Values estimated by a neural network.

MgMn8Co3F24 in Pbcn, no. 60, for T = 300 K by ML-r2SCAN+U => c-axis lattice thermal conductivity 3.12 W m⁻¹ K⁻¹
K3Ta3O6(BO3)2 in P-62m, at 300 K by ML-DFT (r2SCAN) => c-axis lattice thermal conductivity 3.05 W m⁻¹ K⁻¹